# Output of a DFT surrogate (not first-principles results)

1. AlAs0.1875P0.8125/GaAs, strained to GaAs (110): ML-HSE06 + spin-orbit coupling (remark: this method failed a lab check) hole barrier from the first layer into the second -0.86 eV
2. AlSb/MgTe, strained to GaSb (001): ML-HSE06 + spin-orbit coupling (remark: this method failed a lab check) hole barrier from the first layer into the second 1.17 eV
3. Hg0.0625Zn0.6875Cd0.25Se/Al0.9375Ga0.0625As0.9375Sb0.0625 on GaAs(110): ML-HSE06 + spin-orbit coupling (remark: this method failed a lab check) hole barrier from the first layer into the second -0.47 eV
4. In0.3125Ga0.6875As/Al0.25Ga0.75As, strained to Al0.9375Ga0.0625As (001): ML-HSE06 + spin-orbit coupling (remark: this method failed a lab check) hole barrier from the first layer into the second 0.27 eV
5. AlAs0.1875P0.8125/GaAs0.5P0.5, strained to GaAs (001): ML-HSE06 + spin-orbit coupling (remark: this method failed a lab check) hole barrier from the first layer into the second -0.69 eV
6. Cd0.375Mg0.625Se/GaAs0.625Sb0.375 on GaAs(001): ML-HSE06 + spin-orbit coupling (remark: this method failed a lab check) hole barrier from the first layer into the second -1.77 eV
7. Zn0.0625Cd0.9375Se/InAs on In0.375Al0.625As(001): ML-HSE06 + spin-orbit coupling (remark: this method failed a lab check) hole barrier from the first layer into the second -0.86 eV
8. In0.3125Ga0.6875As/GaAs0.75P0.25, strained to InP (001): ML-HSE06 + spin-orbit coupling (remark: this method failed a lab check) hole barrier from the first layer into the second -0.06 eV
9. In0.3125Ga0.6875As0.3125Sb0.6875/Al0.625Ga0.375As0.6875Sb0.3125, strained to In0.375Al0.625As (001): ML-HSE06 + spin-orbit coupling (remark: this method failed a lab check) hole barrier from the first layer into the second 0.77 eV
10. CdTe/Zn0.3125Cd0.1875Mg0.5Te, strained to Hg0.4375Cd0.5625Te (001): ML-HSE06 + spin-orbit coupling (remark: this method failed a lab check) hole barrier from the first layer into the second 0.23 eV
11. Si0.125Ge0.875/In0.1875Al0.375Ga0.4375As, strained to Si0.375Ge0.625 (001): ML-HSE06 + spin-orbit coupling (remark: this method failed a lab check) hole barrier from the first layer into the second 0.59 eV
12. AlAs/GaAs0.5P0.5, strained to GaAs (001): ML-HSE06 + spin-orbit coupling (remark: this method failed a lab check) hole barrier from the first layer into the second -0.44 eV
13. AlP/InAs, strained to GaP (110): ML-HSE06 + spin-orbit coupling (remark: this method failed a lab check) hole barrier from the first layer into the second -1.65 eV
14. GaAs0.25P0.75/In0.375Ga0.625As, strained to InAs0.3125P0.6875 (001): ML-HSE06 + spin-orbit coupling (remark: this method failed a lab check) hole barrier from the first layer into the second -0.01 eV
15. In0.875Al0.125As/In0.4375Al0.5Ga0.0625As, strained to InP (001): ML-HSE06 + spin-orbit coupling (remark: this method failed a lab check) hole barrier from the first layer into the second 0.29 eV
16. GaAs/AlAs0.9375P0.0625, strained to GaP (110): ML-HSE06 + spin-orbit coupling (remark: this method failed a lab check) hole barrier from the first layer into the second 0.66 eV
17. Al0.5Ga0.5N/In0.1875Al0.375Ga0.4375N, strained to AlN (10−10): ML-HSE06 + spin-orbit coupling (remark: this method failed a lab check) hole barrier from the first layer into the second -0.43 eV
18. In0.875Ga0.125As/InAs0.6875P0.3125, strained to InP (001): ML-HSE06 + spin-orbit coupling (remark: this method failed a lab check) hole barrier from the first layer into the second 0.13 eV
19. In0.1875Al0.125Ga0.6875As/GaAs0.9375Sb0.0625, strained to Ge (110): ML-HSE06 + spin-orbit coupling (remark: this method failed a lab check) hole barrier from the first layer into the second -0.09 eV
20. In0.5Ga0.5As/In0.875Al0.125P, strained to Si (001): ML-HSE06 + spin-orbit coupling (remark: this method failed a lab check) hole barrier from the first layer into the second 0.58 eV
21. In0.5Ga0.5As0.5P0.5/Cd0.625Mg0.375S on In0.25Ga0.75As(001): ML-HSE06 + spin-orbit coupling (remark: this method failed a lab check) hole barrier from the first layer into the second 1.53 eV
22. In0.625Ga0.375P/In0.3125Al0.6875As0.875Sb0.125 on InP(001): ML-HSE06 + spin-orbit coupling (remark: this method failed a lab check) hole barrier from the first layer into the second -0.15 eV
23. GaP0.5Sb0.5/In0.4375Al0.5625As, strained to AlAs0.125P0.875 (110): ML-HSE06 + spin-orbit coupling (remark: this method failed a lab check) hole barrier from the first layer into the second 0.56 eV
24. In0.75Ga0.25Sb/InSb on AlSb(110): ML-HSE06 + spin-orbit coupling (remark: this method failed a lab check) hole barrier from the first layer into the second -0.09 eV